Estimated by a model fitted to DFT

YSi2(101) [I4_1/amd] deposited on Rb2S3(010) [Cmc2_1] | estimated r²SCAN+rVV10 (remark: this method failed a lab check: work of separation) | work of separation: 1.76 J/m^2